Output of a DFT surrogate for known or invented materials (not simulated directly)

When NbBiO4 (space group No. 143) is calculated with ML-r²SCAN, the r2SCAN high-frequency relative permittivity is 5.28.

We ran ML-HSE on Gd2SrSe4 (space group No. 64) and found that its ion-clamped dielectric constant is 6.37.

We ran ML-HSE on AlGaHgTe4 (space group No. 82) and found that its ion-clamped dielectric constant is 8.6.

We ran ML-r²SCAN on Ca2ThTe4 (space group Cmmm) and found that its r2SCAN high-frequency relative permittivity is 6.47.

We ran ML-r²SCAN on C17H17N3 (space group No. 2) and found that its r2SCAN high-frequency relative permittivity is 3.04.

We ran ML-PBE0 on TlHo2W2O12As (space group No. 15) and found that its ion-clamped dielectric constant is 3.68.

We ran ML-HSE on ZrLaAgS4 (space group No. 1) and found that its ion-clamped dielectric constant is 7.39.

We ran ML-HSE on Zn2Si2Se6 (space group No. 14) and found that its ion-clamped dielectric constant is 5.66.

We ran ML-r²SCAN on TcSr2NaH6 (space group No. 225) and found that its ion-clamped dielectric constant is 4.72.

We ran ML-r2SCAN+U and PBEsol+U on Ni4FeHf4SrBr3O22 (space group No. 160) and found that its ion-clamped dielectric constant is 5.94.

We ran ML-r²SCAN on Tb(OK)3 (space group P63/m) and found that its ion-clamped dielectric constant is 2.86.

We ran ML-HSE on Sc3LaO6 (space group No. 11) and found that its ion-clamped dielectric constant is 4.27.